Values estimated by a neural network for possibly hypothetical materials (not simulated directly)

When rhombohedral Ca3 Fe5 Hf3 La6 Pd7 in No. 166 is calculated with ML-r2SCAN, the highest plasma frequency is 2.1 eV.
We ran ML-r2SCAN on Cu2ZnHgSe4 in I-42m and found that its highest plasma frequency is 3.4 eV.
We ran ML-r2SCAN on tetragonal Rh8 Ru1 in No. 139 and found that its highest plasma frequency is 7.6 eV.
When tetragonal Mo1 V8 in No. 139 is calculated with ML-r2SCAN, the highest plasma frequency is 6.0 eV.
We ran ML-r2SCAN on tetragonal Pd2 Sr5 Zn1 in No. 140 and found that its highest plasma frequency is 2.3 eV.
When tetragonal In12 Mg1 Sn3 in No. 123 is calculated with ML-r2SCAN, the highest plasma frequency is 8.2 eV.
When orthorhombic Al3 Ge1 V12 in No. 47 is calculated with ML-r2SCAN, the highest plasma frequency is 2.3 eV.
We ran ML-r2SCAN on orthorhombic Au1 Ba1 Co2 In1 in No. 44 and found that its highest plasma frequency is 3.1 eV.
We ran ML-r2SCAN on Sc4CoIr in C2/c and found that its highest plasma frequency is 2.2 eV.
When tetragonal Ca2 Cu1 Ni3 Sb4 in No. 115 is calculated with ML-r2SCAN, the highest plasma frequency is 4.3 eV.
We ran ML-r2SCAN on tetragonal Co1 In2 Pt1 in No. 139 and found that its highest plasma frequency is 5.4 eV.
When tetragonal Al2 Cu2 La1 Mg2 Pd1 in No. 115 is calculated with ML-r2SCAN, the highest plasma frequency is 5.1 eV.
When orthorhombic Ag3 Sr3 Zn2 in No. 63 is calculated with ML-r2SCAN, the highest plasma frequency is 3.6 eV.
When rhombohedral Cd1 Hf6 Sb8 in No. 148 is calculated with ML-r2SCAN, the highest plasma frequency is 3.2 eV.
When orthorhombic ordered ScCu2In0.5Al0.5 in No. 38 is calculated with ML-r2SCAN, the highest plasma frequency is 4.6 eV.
We ran ML-r2SCAN on hexagonal Cu1 Fe3 Mo2 in No. 194 and found that its highest plasma frequency is 2.8 eV.